Provenance: each value below was estimated by a machine-learned model emulating the named method, and none was calculated or measured. Some random noise has been added.

The table lists the estimated HSE pairing energy (neutral defects, positive if bound) for the Be–Pt complex (Be(Al)–Pt(Al)) in alpha-aluminum oxide (R-3c, #167) as about 1.6 eV.
What does estimated HSE give for the defect binding energy (pair and separate parts all uncharged, positive means bound) of nitrogen occupying one S site next to the fluorine adatom in 1L WS2? 1.6 eV.
Next is the S–S complex (S<sub>O</sub>–S<sub>i</sub>) in θ-Al<sub>2</sub>O<sub>3</sub> (C2/m, No. 12), where estimated HSE puts the binding energy (positive if they attract) (between neutral defects) at about -0.6 eV.
Estimated HSE puts the binding energy (positive if they attract) (between neutral defects) for the (B_i + S_O) complex in hexagonal La2O3 (P-3m1) at about 0.7 eV.
For the binding energy (positive if they attract) (between neutral defects) of Bi on Al's site next to Ca on Al's site in zinc-blende AlAs (F-43m), estimated HSE yields about 1.6 eV.
The estimated HSE prediction for the Eb (isolated defects minus complex) for neutral defects of the As-Sr pair (AsO–SrY) in C-type Y2O3 is 1.5 eV.
